Output of a DFT surrogate (not simulated directly).

We ran ML-HSE06 hybrid DFT on B on Ge's site in Mg2Ge in Fm-3m (remark: further charges may be stable) and found that its transition level ε(0/−) measured from the VBM is 0.02 eV.

When S replacing As in orthorhombic CsKAs2P in Fmmm is calculated with ML-DD-RSH-CAM (remark: further charges may be stable), the transition level ε(0/−) measured from the VBM is 0.92 eV.

We ran ML-r²SCAN+rVV10 with HSE06 band edges on Rh replacing Sc in tetragonal ScGa11Al4P16 in I-42m (remark: further charges may be stable) and found that its transition level ε(0/−) measured from the VBM is 1.29 eV.

When a Ga antisite on the B site in orthorhombic NiGaBO4 in Cmcm is calculated with ML-HSE06 hybrid DFT (remark: further charges may be stable), the transition level ε(0/−) measured from the VBM is 4.38 eV.

When N on Si's site in Zn3Si2O7 in P21 is calculated with ML-HSE06 hybrid DFT (remark: further charges may be stable), the transition level ε(0/−) measured from the VBM is 3.26 eV.

When H in an interstitial position in hexagonal ordered W0.5Mo0.5S2 in P-6m2 is calculated with ML-DD-RSH-CAM (remark: further charges may be stable), the transition level ε(0/−) measured from the VBM is 1.27 eV.

We ran ML-r²SCAN with HSE06 band edges on an Al antisite on the C site in orthorhombic Mg2Al4C5O18 in Cccm (remark: further charges may be stable) and found that its transition level ε(0/−) measured from the VBM is 2.58 eV.

We ran ML-HSE06 hybrid DFT on Al on Ge's site in GeS2 in P42/nmc (remark: further charges may be stable) and found that its transition level ε(0/−) measured from the VBM is 0.55 eV.